# Machine-learning estimates for real and hypothetical materials (not simulated directly)

[ML-r²SCAN] Zn₁₇.₆P₁₁.₆W₆O₆₄.₇ glass (remark: a learned potential made the glass): DC dielectric constant = 9
[ML-r²SCAN] niobium-carbon-nitrogen glass (80 at.% Nb, 14 at.% C and 6 at.% N, 2.484 g/cm3) (remark: a learned potential made the glass): DC dielectric constant = 17
[ML-r²SCAN] (Hf₀.₆₈Zr₀.₂Si₀.₁₂)O₂ glass (remark: a learned potential made the glass): DC dielectric constant = 18
[ML-r²SCAN] Al₂₃.₁Hf₁₀.₃Nb₃.₃O₆₃.₄ glass (remark: a learned potential made the glass): DC dielectric constant = 13
[ML-r²SCAN] gallium-germanium-silicon-tellurium glass (6 at.% Ga, 44 at.% Ge, 20 at.% Si and 30 at.% Te) (remark: a learned potential made the glass): DC dielectric constant = 20
[ML-r²SCAN] Si₀.₆₆₂N₀.₃₃₈:H glass (20 at.% H, 2.465 g/cm3) (remark: a learned potential made the glass): DC dielectric constant = 11
[ML-r²SCAN] Lu₁₆.₂Hf₁₁.₅Zr₈.₃O₆₄ glass (remark: a learned potential made the glass): DC dielectric constant = 18
[ML-r²SCAN] (La₀.₆₁Sc₀.₃₉)₂O₃ glass (remark: a learned potential made the glass): DC dielectric constant = 24
[ML-r²SCAN] (Ti₀.₉₁Hf₀.₀₉)O₂ glass (remark: a learned potential made the glass): DC dielectric constant = 31
[ML-r²SCAN] Hf₂₉Al₆.₄O₅₈.₈N₅.₈ glass (remark: a learned potential made the glass): DC dielectric constant = 18
[ML-r²SCAN] Y₂₃.₁Hf₁₈.₂O₃₄N₂₄.₇ glass (remark: a learned potential made the glass): DC dielectric constant = 22
[ML-r²SCAN] Sc₁₆.₆Hf₁₁.₇La₉.₄O₆₂.₃ glass (remark: a learned potential made the glass): DC dielectric constant = 22